Rough figures, taken from calculations and perturbed at random.

The metastable (4+/3+) transition level above the valence band that approximate DFT (r2SCAN) assigns to a nitrogen substitutional on oxygen next to a tin substitutional on indium in bixbyite indium oxide (remark: the host may rearrange around N_O–Sn_In(+3)) is about -0.3 eV.
Property: (0 1 0) in-plane migration barrier; system: hydrogen diffusing interstitially in monoclinic ordered Hf₀.₅Zr₀.₅O₂ (Pc, ordered ferroelectric, 1+ charge state); approximate DFT (r2SCAN) value: 0.78 eV.
At the approximate dielectric-dependent hybrid + SOC level, the conduction-band offset (β-Al₀.₅Ga₁.₅O₃ minus β-Al₁.₂₅In₀.₂₅Ga₀.₅O₃) for β-Al1.25In0.25Ga0.5O3/β-Al0.5Ga1.5O3 on β-Ga2O3(−201) is -0.30 eV.
The approximate hybrid DFT (HSE06) prediction for the (3−/5−) transition level above the valence band of a fluorine substitutional on oxygen next to a hafnium-site vacancy in ferroelectric orthorhombic hafnium oxide (remark: F_O–v_Hf(-5) may not be converged; F_O–v_Hf can rearrange into a lower defect) is about 6.40 eV.
For the upper-bound estimate of the three-dimensional migration energy barrier of diffusion of the Zr_Hf-V_Hf complex in monoclinic HfO₂ (hafnium oxide) (P2₁/c, monoclinic, 4- charge state), approximate DFT (r2SCAN) yields 4.15 eV.
The approximate hybrid DFT (HSE06) result for the binding energy for neutral defects (positive if bound) of a carbon substitutional on nitrogen next to a tin substitutional on gallium in GaN (gallium nitride) is about 3.47 eV.
Next is C in place of Ge or Si at the interface of Si0.5Ge0.5 on Si(111) (1.95×10¹⁴ per cm²) (remark: the alloy is an ordered stand-in), where approximate DFT (r2SCAN) puts the E(Si site, 6th atomic layer of Si) − E(main interface site) at 0.1 eV.
Checked the approximate DFT (r2SCAN) barrier to long-range migration in three dimensions for boron diffusing interstitially in Nb (niobium) and got 0.7 eV.
The dopant energy at the interface relative to that in bulk Si₀.₇₅Ge₀.₂₅ that approximate DFT (r2SCAN) assigns to Sb in place of Ge or Si at the interface of Si on Si0.75Ge0.25(001) (0.83×10¹⁴ per cm²) (remark: the alloy is an ordered stand-in) is 0.0 eV.
In the case of an indium-vacancy complex in Ge (germanium), the binding energy for In_Ge⁻ + V_Ge⁰ → (In_Ge-V_Ge)⁻ (positive if bound) from approximate DFT (r2SCAN) is about 1.08 eV.
The approximate HSE06 + SOC functional places the conduction-band offset (In₀.₇₅Ga₀.₂₅As minus In₀.₉₃₇₅Ga₀.₀₆₂₅As) for the InGaAs (In content 93.75%)–InGaAs (In content 75%) heterointerface, strained to InP (001) at about 0.19 eV.
Approximate DFT (r2SCAN) puts the binding energy for Au_Si⁰ + Mnᵢ⁺ → (Au_Si-Mnᵢ)⁺ (positive if bound) for substitutional gold next to the manganese interstitial in Si (silicon) at 1.1 eV.
Approximate hybrid DFT (HSE06) | an indium substitutional on tin next to a niobium substitutional on tin in rutile tin dioxide (P4₂/mnm) | binding energy for Fermi energy at mid-gap (positive if bound) | about 0.93 eV
The predicted average segregation energy per defect for the vacancy-containing Σ3(112) Cu grain boundary (large-volume atomic site vacant, 2-fold supercell), using approximate DFT (r2SCAN), is about -0.01 eV.
